Estimates for ideal, clean interfaces

Crystal  Method  Remark  Work of separation W_sep [J m-2]
TiO2(100) [P42/mnm]/cubic KH(110) interface  surrogate r2SCAN+rVV10  -  0.48
cubic TiIr3(100)/orthorhombic FeAl3Si2(001) interface  surrogate r2SCAN+rVV10  -  5.55
hexagonal PdTe(0001)/hexagonal Cr2AlC(10-10) interface  surrogate r2SCAN+rVV10  -  1.75
tetragonal MnPd(001)/cubic Mo(100) interface  surrogate r2SCAN+rVV10  -  4.43
cubic CsPbBr3(100)/trigonal BaZnO2(01-12) interface  surrogate r2SCAN+rVV10  -  1.01
I41/amd TbVO4(110) on P4/nmm AcOBr(001)  surrogate r2SCAN+rVV10  -  0.5
B-terminated Ta2B(001) (CuAl2 type) covered by CoAl(110)  surrogate r2SCAN+rVV10  this method has passed no lab check, and failed one on pairs that react  4.2
cubic Nb3Sn(100)/tetragonal Sr2Nb5O9(001) interface  surrogate r2SCAN+rVV10  -  1.9